Neural-network predictions for real and hypothetical materials (not calculations)

Sn2SbTe2 (P2_1/m, No. 11) by ML-r2SCAN+rVV10 -> bare plasma frequency ωpl 3.73 eV
Tb2MnGa6 (Fm-3m, No. 225) by ML-r2SCAN -> bare plasma frequency ωpl 4.32 eV
NbVTc4 (F-43m, No. 216) by ML-r2SCAN -> bare plasma frequency ωpl 3.83 eV
Ti6C4As (Cmcm, No. 63) by ML-r2SCAN -> bare plasma frequency ωpl 2.41 eV